Predictions of a model fitted to DFT for possibly hypothetical materials (not calculations)

Calculations on the In$_{0.1875}$Al$_{0.625}$Ga$_{0.1875}$N/AlN heterojunction, coherently strained to (0001)-oriented GaN with ML-HSE06+SOC (remark: this method failed a lab check) yield a hole barrier from the first layer into the second of 0.28 eV. With ML-HSE06+SOC, we obtain for In0.3125Al0.0625Ga0.625P/AlAs0.25Sb0.75 on GaAs(110) (remark: this method failed a lab check) a hole barrier from the first layer into the second of -1.01 eV. Calculations on the In$_{0.25}$Al$_{0.1875}$Ga$_{0.5625}$As/Ge heterojunction, coherently strained to (001)-oriented GaAs with ML-HSE06+SOC (remark: this method failed a lab check) yield a hole barrier from the first layer into the second of -0.57 eV. With ML-HSE06+SOC, we obtain for In0.625Ga0.375As0.25P0.75/In0.8125Al0.1875As0.0625P0.9375 on In0.5625Ga0.4375Sb(001) (remark: this method failed a lab check) a hole barrier from the first layer into the second of 0.21 eV. With ML-HSE06+SOC, we obtain for the Al$_x$Ga$_{1-x}$P (x = 0.875)/GaAs heterojunction, coherently strained to (110)-oriented GaAs (remark: this method failed a lab check) a hole barrier from the first layer into the second of -0.86 eV. With ML-HSE06+SOC, we obtain for the In$_x$Ga$_{1-x}$As (x = 0.4375)/Hg$_{0.0625}$Zn$_{0.9375}$Se$_{0.375}$Te$_{0.625}$ heterojunction, coherently strained to (001)-oriented In$_{0.375}$Al$_{0.625}$As (remark: this method failed a lab check) a hole barrier from the first layer into the second of 0.10 eV. With ML-HSE06+SOC, we obtain for the In$_x$Ga$_{1-x}$Sb (x = 0.125)/In$_x$Al$_{1-x}$As (x = 0.8125) heterojunction, coherently strained to (001)-oriented GaSb (remark: this method failed a lab check) a hole barrier from the first layer into the second of 0.66 eV. Calculations on the In$_x$Ga$_{1-x}$P (x = 0.3125)/Al$_{0.4375}$Ga$_{0.5625}$As$_{0.5}$P$_{0.5}$ heterojunction, coherently strained to (110)-oriented Ge with ML-HSE06+SOC (remark: this method failed a lab check) yield a hole barrier from the first layer into the second of -0.02 eV. With ML-HSE06+SOC, we obtain for the In$_{0.1875}$Al$_{0.4375}$Ga$_{0.375}$As/InAs$_{1-x}$P$_x$ (x = 0.3125) heterojunction, coherently strained to (001)-oriented In$_{0.4375}$Ga$_{0.5625}$As (remark: this method failed a lab check) a hole barrier from the first layer into the second of -0.17 eV. With ML-HSE06+SOC, we obtain for the Si/Si$_{0.5625}$Ge$_{0.3125}$Sn$_{0.125}$ heterojunction, coherently strained to (110)-oriented Si$_{0.65625}$Ge$_{0.34375}$ (remark: this method failed a lab check) a hole barrier from the first layer into the second of -0.61 eV. Calculations on the Cd$_x$Mg$_{1-x}$Te (x = 0.3125)/Hg$_x$Cd$_{1-x}$Te (x = 0.5625) heterojunction, coherently strained to (110)-oriented Zn$_{0.6875}$Cd$_{0.3125}$Te with ML-HSE06+SOC (remark: this method failed a lab check) yield a hole barrier from the first layer into the second of -0.82 eV. With ML-HSE06+SOC, we obtain for the GaAs$_{1-x}$Sb$_x$ (x = 0.625)/In$_x$Ga$_{1-x}$P (x = 0.6875) heterojunction, coherently strained to (110)-oriented GaAs (remark: this method failed a lab check) a hole barrier from the first layer into the second of 1.15 eV.